Estimates, from a fitted model

For each compound: ML-estimated high-frequency permittivity; ML-estimated Young modulus [GPa]; ML-estimated band gap [eV]
LaMn6Se8 | 8.8 65 1.55
SbN (antimony mononitride) | 10.3 102 1.38
ZnTbO2 | 4.18 128 3.31
Cs$_9$Tb$_4$Br$_{21}$ | 2.87 16.2 5.15
ZnSiF6 | 1.97 73 9.23
TbYbS$_3$ | 7.1 94 1.82
I0.85Br0.15F5 | 2.61 19.2 3.82
SmSbTeSe2 | 16.4 54 0.50
SeF$_6$ (selenium(VI) fluoride) | 1.92 10.6 6.77
Bi2CoO4 | 5.3 67 2.20
LiNiF$_3$ | 2.18 110 5.41
Tl7Sn2F15 | 3.07 29.5 4.35
Al$_2$FeS$_4$ | 5.9 78 1.93
CoBr$_3$ (cobalt tribromide) | 5.2 23.3 1.76
Cs$_2$K$_3$MnBr$_7$ | 2.72 17.2 4.72
Y$_4$InSbS$_9$ | 7.0 76 1.96